Formula & Space group & System & Theory & Remark & Result \\
\hline
Ba3Zn2SGe & Imm2 & - & ML-DFT-r2SCAN & - & reflectance (450 nm) 35.3 % \\
Li$_{2}$Ta$_{4}$O$_{11}$ & No. 15 & - & ML-DFT-r2SCAN & - & distance to the next conduction band 0.08 eV \\
SrZn$_{2}$(BO$_{3}$)$_{2}$ & No. 56 & - & ML-DFT-r2SCAN & - & estimated band gap with spin-orbit coupling 3.79 eV \\
PbTi3O7 & P21/m & Tl on Pb's site, in the growth that favours it most & ML-r2SCAN with HSE06 band edges & further charges may be stable & formation energy with Fermi level at valence band top (charge +1) -0.50 eV \\
U$_2$ZnS$_5$ & P2$_1$/c & - & ML-r2SCAN shifted to the HSE06 gap & - & onset of direct absorption at 1 per μm 1.84 eV \\
Sm$_{2}$YCuS$_{5}$ & No. 62 & - & ML-r2SCAN + spin-orbit coupling & - & valence spin splitting 0.00 meV \\
MoCo$_{4}$Ga$_{3}$ & No. 139 & - & ML-DFT-r2SCAN & - & mean field temperature 397 K \\
CsSmZnTe$_{3}$ & No. 63 & tellurium-on-samarium antisite (Te$_\text{Sm}$) & ML-r2SCAN with HSE06 band edges & further charges may be stable; 4f levels left out & transition level below conduction band (0/-1) 1.17 eV \\